# Approximate values from a learned model for real and hypothetical materials

According to ML-r²SCAN+rVV10, Pca21 HfO2(100) on I4mm Pb2ZrTiO6(100) [perovskite (110)] (remark: this method failed a lab check) has an ideal work of separation (W_sep) of 2.70 J/m^2.

According to ML-r²SCAN+rVV10, F-43m AlAs(110) on Pnma MoO3(100) (remark: this method failed a lab check) has an ideal work of separation (W_sep) of 0.78 J/m^2.

At the ML model of a dielectric-dependent hybrid with spin–orbit coupling level, the β-Al0.5In0.25Ga1.25O3/β-Al1.25In0.25Ga0.5O3 interface, strained to β-Al0.25Ga1.75O3 (001) (remark: this method failed a lab check) shows a CBO (β-Al1.25In0.25Ga0.5O3 − β-Al0.5In0.25Ga1.25O3) of 0.48 eV.

According to an ML model of a dielectric-dependent hybrid with spin–orbit coupling, PbHfO3/LaAl0.5Lu0.5O3 on SrTiO3(001) (remark: this method failed a lab check) has a VBO (PbHfO3 − LaAl0.5Lu0.5O3) of 0.60 eV.

According to ML-r2SCAN, CaTiTeO6 (Fm-3m) has a mean linear CTE at room temperature of 6.2 ×10⁻⁶ K⁻¹.

At the ML-r2SCAN level, Sr2RuO4 (Pbam) shows a static ε_r of 14.6.

According to ML-HSE06, Ba3Ca3Ru9O28 (P4mm) has a predicted band-gap energy of 0.88 eV.

According to ML-r2SCAN, Ce2MnP3Os4Pt4 (R-3m) has a Drude plasma frequency of 2.13 eV.